ML-DFT-r2SCAN predicts that Fe-P-Zr-Hf glass (12 at.% P, 11 at.% Zr and 7 at.% Hf, balance Fe) (remark: a learned potential made the glass) has a density of 7.92 g/cm³. ML-DFT-r2SCAN gives Ta3NbS8 in P-1 a bulk modulus of 36.6 GPa. ML-r²SCAN+rVV10 predicts that Cs3Cd2Cl7 in I4/mmm has a hole mass of 2.10 m_e. an ML model of a dielectric-dependent hybrid with spin–orbit coupling predicts that the LaAl0.25Ga0.75O3/NaSbO3 heterojunction on NdGaO3(001) (remark: this method failed a lab check) has a hole barrier from the first layer into the second of 0.79 eV.